ML-r2SCAN+rVV10 with HSE06 band edges gives Os(0001) in contact with PbWO₄(101) a φ_Bn of 1.98 eV.
ML-PBEsol + SOC predicts that orthorhombic SrCa₂Ho₃Ga₆Co₄ (Pmmm) has a resistivity ρ at 300 K of 78 μΩ-cm.
ML-DFT (r2SCAN) predicts that the Zr impurity in Ir at T = 900 K has a ΔG_seg at grain boundaries of -0.73 eV.
an ML model of the study of a defect (r2SCAN+rVV10, against HSE06's band edges) predicts that interstitial Al in HgBe4Te5 (I-4m2) (remark: further charges may be stable) has an E_f(defect) at E_F = (E_V + E_C)/2 for the most favorable chemical potentials of 3.54 eV.
ML-hybrid DFT (HSE06) predicts that Cu on Be's site in BeCl2 (Ibam) (remark: further charges may be stable) has a charge-state transition level (+/0) referenced to the VBM of 0.43 eV.
ML-r2SCAN+U and HSE06 predicts that monoclinic InAlScF₆ (C2) has an ε_s of 12.3.
ML-DFT (r2SCAN) gives a-Se₀.₄₅Sb₀.₃₈As₀.₁₇ (remark: a learned potential made the glass) a zero-frequency dielectric constant of 26.4.
ML-DFT (r2SCAN) predicts that YMo4N4 (P4/mmm) has a K_0 of 278 GPa.
ML-r2SCAN+U predicts that a (010)-oriented orthorhombic Y₄VAg₂AsO₁₂ surface (Pca2₁) (from the bulk band edges) has an ionization potential of 5.96 eV.
ML-r2SCAN+rVV10 predicts that orthorhombic TiGe₂(001) deposited on cubic RuS₂(100) (remark: this method failed a lab check) has a work of interfacial separation of 2.07 J/m^2.
ML-r2SCAN+rVV10 predicts that a (101)-oriented orthorhombic MgCuAl₃ surface (Pnma) has a surface energy σ of 1.16 J/m^2.
ML-DFT (r2SCAN) predicts that AuRu on amorphous ZrO2 (remark: a learned potential made the glass) has a rigid work of separation of 0.64 J/m^2.